# Estimates from a network trained on simulations for real and hypothetical materials (not first-principles results)

When MgS2O6F2 (No. 147) is calculated with ML-r²SCAN+rVV10 and r²SCAN, the electron polaron coupling constant α is 2.50.
When the GaAs0.3125Sb0.6875/In0.8125Ga0.1875Sb heterojunction grown on GaAs(001) is calculated with ML-HSE06 + spin-orbit coupling, the predicted band gap of In0.8125Ga0.1875Sb is 0.106 eV.
We ran ML-r²SCAN shifted to the HSE06 gap on Ag2PdF5 (C2/m) and found that its photon energy at which the direct absorption coefficient reaches 1 μm⁻¹ is 2.40 eV.
When FrRbB2H8 (No. 166) is calculated with ML-r2SCAN meta-GGA, the effective mass of holes in the a–b plane is 4.7 m_e.
We ran ML-r²SCAN+U on MnSn3O8 (P63mc) and found that its universal anisotropic index is 0.32.
When a vacancy on the oxygen sublattice (V_O) in SrNa2N2O6F2 (No. 63) is calculated with ML-DD-RSH-CAM (remark: further charges may be stable), the trap depth E_c − E_t (0/−1) is 1.92 eV.
We ran ML-r²SCAN+rVV10 and r²SCAN on HgZnO2 (Cm) and found that its maximum longitudinal piezoelectric stress coefficient is 0.55 C/m2.
We ran ML-r2SCAN meta-GGA on SnV2S6 (C2/m) (remark: probably metallic, and in good metals electrons carry most of the heat) and found that its κ_min is 0.718 W/(m·K).
We ran ML-r2SCAN meta-GGA on AlPt3Ca4 (No. 123) and found that its abs. cross section per particle volume (small sphere in water, 400–700 nm) is 32.3 μm²/μm³.
We ran ML-r²SCAN shifted to the HSE06 gap + spin-orbit coupling on CsPF6 (No. 166) and found that its birefringence (λ = 589 nm) is 0.0039.
When Mg35Ca5Te28S8O4 (No. 2) (at 300 K) is calculated with ML-r²SCAN+rVV10, the median lifetime of heat-carrying phonons is 15.4 ps.
When C2H4CdIN5 (No. 14) is calculated with ML-r2SCAN meta-GGA, the electronic band gap at the r2SCAN level without SOC is 3.81 eV.
We ran ML-r2SCAN meta-GGA on Au2Se3 (No. 5) and found that its predicted minimum direct band gap is 0.69 eV.
We ran ML-r²SCAN shifted to the HSE06 gap on Al6Ca2SrTe3O18 (No. 15) and found that its photon energy at which the direct absorption coefficient reaches 1 μm⁻¹ is 4.91 eV.
We ran ML-r2SCAN meta-GGA on Cr2Cs3P3S12 (No. 14) and found that its net magnetic moment μ is 0.000 μB/atom.
We ran ML-r²SCAN+rVV10 on a film of orthorhombic Sb2Se3(100) on orthorhombic Ag3PS4(100) and found that its interface dipole barrier is -0.53 eV.
We ran ML-r2SCAN meta-GGA on PdZr2B6 (No. 55) and found that its T_lum (film thickness 10 nm) is 28.6 %.
When Y2Ir3Ni (R-3m) is calculated with ML-r2SCAN meta-GGA, the unscreened plasma energy of the conduction electrons is 3.51 eV.
We ran ML-r2SCAN meta-GGA on CuPt5Ga2 (No. 139) and found that its abs. cross section per particle volume (small sphere in water, 700–1350 nm) is 3.18 μm²/μm³.
When Mn13Sc10N18 (No. 217) is calculated with ML-r2SCAN meta-GGA, the tensile modulus is 252 GPa.
When the (001) face of SnBrF (No. 62) is calculated with ML-r²SCAN+rVV10, the predicted E_g(surface) is 3.14 eV.
When CdNi6Se2 (No. 119) is calculated with ML-r2SCAN meta-GGA, the magnitude of the spin polarisation P at the Fermi energy is 4.5 %.
We ran ML-r2SCAN meta-GGA on Au2CoO5 (No. 2) and found that its root-mean-square Fermi velocity is 1.72 ×10⁵ m/s.
We ran ML-r²SCAN+U on VSnMnO6 (No. 115) and found that its elastic stiffness constant C12 is 184 GPa.
When Zr2NB2 (No. 65) is calculated with ML-r2SCAN meta-GGA, the K/G is 1.28.
When Sr9Gd2V2Cu3Si9 (C2/m) is calculated with ML-r2SCAN meta-GGA, the elastic stiffness constant C13 is 27 GPa.
When CdBeH4Se2S2O16 (No. 2) is calculated with ML-r2SCAN meta-GGA, the optical reflectivity at photon energies below E_g is 0.0559.
We ran ML-r²SCAN+rVV10 on BiCsGeTe3 (No. 11) and found that its speed of sound (longitudinal) is 2.55 km s⁻¹.
We ran ML-r2SCAN meta-GGA on CaFeS4C4Sb4 (No. 2) and found that its pressure coefficient of the band gap dE_g/dP is -39 meV/GPa.
We ran ML-r2SCAN meta-GGA on Gd5Ge3O (No. 193) and found that its bulk modulus (K) is 81 GPa.
When GaCrRu2 (No. 123) is calculated with ML-r2SCAN meta-GGA, the elastic stiffness constant C66 is 154.0 GPa.
When VTa2B2 (No. 127) is calculated with ML-r2SCAN meta-GGA, the abs. cross section per particle volume (small sphere in water, 400–700 nm) is 11.9 μm²/μm³.